Rough figures, taken from calculations and perturbed at random

formula & symmetry & system & functional & remark & result \\
\hline
cubic diamond (carbon) & - & B substitutional adjacent to a Mg substitutional & approximate HSE06 & - & association energy (($\mathrm{B_{C}}$-$\mathrm{Mg_{C}}$)$^{•}$ from $\mathrm{B_{C}}$′ + $\mathrm{Mg_{C}}^{•}$ + h⁺, positive if bound) 2.45 eV \\
hafnium zirconate (HfZrO$_4$) & Pc, monoclinic & La incorporated on the Zr sublattice adjacent to W incorporated on the Hf sublattice, ordered mixed crystal & approximate HSE06 & - & association energy (($\mathrm{La_{Zr}}$-$\mathrm{W_{Hf}}$)′′ from $\mathrm{La_{Zr}}$′ + $\mathrm{W_{Hf}}$′, positive if bound) 0.08 eV \\
wurtzite gallium(III) nitride & - & Mn incorporated on the Ga sublattice adjacent to the Be interstitial & approximate HSE06 & - & association energy (($\mathrm{Mn_{Ga}}$-$\mathrm{Be_{i}}$)$^{•••}$ from $\mathrm{Mn_{Ga}}^{•}$ + $\mathrm{Be_{i}}^{••}$, positive if bound) -0.07 eV \\
A-type lanthanum(III) oxide & - & F incorporated on the O sublattice adjacent to the La vacancy & approximate HSE06 & F_O–v_La can rearrange into a lower defect; a level of F_O(0) may be missing & association energy (($\mathrm{F_{O}}$-$\mathrm{V_{La}}$)′′′ from $\mathrm{F_{O}}^{×}$ + $\mathrm{V_{La}}$′′′, positive if bound) 0.67 eV \\
diamond cubic elemental silicon & Fd$\bar{3}$m, cubic & Bi substitutional adjacent to the Ni interstitial & approximate HSE06 & - & association energy (($\mathrm{Bi_{Si}}$-$\mathrm{Ni_{i}}$)$^{×}$ from $\mathrm{Bi_{Si}}^{×}$ + $\mathrm{Ni_{i}}^{×}$, positive if bound) 0.13 eV \\
zinc-blende GaAs & F-43m & S on As's site next to Si on Ga's site & approximate HSE06 & - & association energy (($\mathrm{S_{As}}$-$\mathrm{Si_{Ga}}$)$^{••}$ from $\mathrm{S_{As}}^{•}$ + $\mathrm{Si_{Ga}}^{•}$, positive if bound) -0.25 eV \\
β-gallia & C2/m, monoclinic & Ge incorporated on the Ga sublattice adjacent to the H interstitial & approximate HSE06 & - & association energy (($\mathrm{Ge_{Ga}}$-$\mathrm{H_{i}}$)$^{••}$ from $\mathrm{Ge_{Ga}}^{•}$ + $\mathrm{H_{i}}^{•}$, positive if bound) -0.77 eV \\
4H-carborundum & - & Be incorporated on the Si sublattice adjacent to Ti incorporated on the Si sublattice & approximate HSE06 & - & association energy (($\mathrm{Be_{Si}}$-$\mathrm{Ti_{Si}}$)$^{×}$ from $\mathrm{Be_{Si}}^{×}$ + $\mathrm{Ti_{Si}}^{×}$, positive if bound) 0.23 eV \\
sphalerite-type cadmium(II) telluride & - & I incorporated on the Te sublattice adjacent to the Cd vacancy & approximate HSE06 & - & association energy (($\mathrm{I_{Te}}$-$\mathrm{V_{Cd}}$)$^{•}$ from $\mathrm{I_{Te}}^{•}$ + $\mathrm{V_{Cd}}^{×}$, positive if bound) 0.38 eV \\
α-aluminium oxide & - & C incorporated on the O sublattice adjacent to F incorporated on the O sublattice & approximate HSE06 & - & association energy (E$_F$ at midgap, positive if bound) 0.76 eV \\
anatase (titania) & - & N incorporated on the O sublattice adjacent to the H interstitial & approximate HSE06 & N_O–H_i(+6) may not be converged & association energy (($\mathrm{N_{O}}$-$\mathrm{H_{i}}$)$^{••••••}$ from $\mathrm{N_{O}}^{•••••}$ + $\mathrm{H_{i}}^{•}$, positive if bound) 0.27 eV \\
ZrSiO4 & I41/amd & Al on Si's site next to a vacancy of O & approximate HSE06 & - & association energy (E$_F$ at midgap, positive if bound) 1.24 eV \\
hexagonal boron nitride & - & antisite B on the N sublattice adjacent to the N vacancy & approximate HSE06 & B_N–v_N(-2) has rearranged away from the named sites & association energy (($\mathrm{B_{N}}$-$\mathrm{V_{N}}$)′′ from $\mathrm{B_{N}}$′ + $\mathrm{V_{N}}$′, positive if bound) 1.24 eV \\
2H-MoS2 & P63/mmc & F on S's site next to Ti on Mo's site & approximate HSE06 & - & association energy (neutral pair from neutral constituents, positive if bound) 1.7 eV \\
monoclinic ZrO2 & P21/c & Hf on Zr's site next to interstitial F & approximate HSE06 & Hf_Zr–F_i can rearrange into a lower defect; F_i can rearrange into a lower defect & association energy (($\mathrm{Hf_{Zr}}$-$\mathrm{F_{i}}$)′ from $\mathrm{Hf_{Zr}}^{×}$ + $\mathrm{F_{i}}$′, positive if bound) 0.1 eV \\
bixbyite indium sesquioxide & Ia$\bar{3}$, cubic & Mg incorporated on the In sublattice adjacent to Si incorporated on the In sublattice & approximate HSE06 & - & association energy (($\mathrm{Mg_{In}}$-$\mathrm{Si_{In}}$)$^{•}$ from $\mathrm{Mg_{In}}^{×}$ + $\mathrm{Si_{In}}^{•}$, positive if bound) 0.79 eV \\
β-trisilicon tetranitride & P6$_3$/m, hexagonal & Hf incorporated on the Si sublattice adjacent to the Si vacancy & approximate HSE06 & Hf_Si–v_Si(-4) may not be converged; Hf_Si–v_Si can rearrange into a lower defect; some electrons of Hf_Si(-2) may be the host's own; v_Si(-4) may not be converged; v_Si can rearrange into a lower defect & association energy (E$_F$ at the CBM, positive if bound) 0.71 eV \\
zinc-blende gallium(III) phosphide & F$\bar{4}$3m, cubic & Te incorporated on the P sublattice adjacent to the Ga vacancy & approximate HSE06 & v_Ga can rearrange into a lower defect & association energy (E$_F$ at midgap, positive if bound) 1.84 eV \\
low quartz (silicon dioxide) & - & Al incorporated on the Si sublattice adjacent to the Li interstitial & approximate HSE06 & - & association energy (($\mathrm{Al_{Si}}$-$\mathrm{Li_{i}}$)$^{×}$ from $\mathrm{Al_{Si}}$′ + $\mathrm{Li_{i}}^{•}$, positive if bound) 1.41 eV \\
m-hafnium dioxide & - & Sn incorporated on the Hf sublattice adjacent to the Li interstitial & approximate HSE06 & - & association energy (neutral pair from neutral constituents, positive if bound) 1.03 eV \\
wurtzite AlN & P63mc & Ca on Al's site next to O on N's site & approximate HSE06 & - & association energy (neutral pair from neutral constituents, positive if bound) 5.92 eV \\
sinoite (disilicon dinitride oxide) & - & antisite N on the O sublattice adjacent to the O vacancy & approximate HSE06 & - & association energy (($\mathrm{N_{O}}$-$\mathrm{V_{O}}$)′ from $\mathrm{N_{O}}$′ + $\mathrm{V_{O}}^{×}$, positive if bound) -0.41 eV \\
diamond-cubic Ge & Fd-3m & Bi on Ge's site next to Ga on Ge's site & approximate HSE06 & - & association energy (($\mathrm{Bi_{Ge}}$-$\mathrm{Ga_{Ge}}$)$^{×}$ from $\mathrm{Bi_{Ge}}^{•}$ + $\mathrm{Ga_{Ge}}$′, positive if bound) 0.66 eV \\
zinc-blende indium(III) phosphide & F$\bar{4}$3m, cubic & O incorporated on the P sublattice adjacent to S incorporated on the P sublattice & approximate HSE06 & - & association energy (($\mathrm{O_{P}}$-$\mathrm{S_{P}}$)$^{••}$ from $\mathrm{O_{P}}^{•}$ + $\mathrm{S_{P}}^{•}$, positive if bound) 0.12 eV \\